Estimated by a model fitted to DFT

{"formula": "Im-3m Cr(110) on a R-3m TlBiS2(0001) substrate", "xc": "surrogate r2SCAN+rVV10", "remark": "this method failed a lab check: work of separation", "work of separation [J/m²]": 0.56}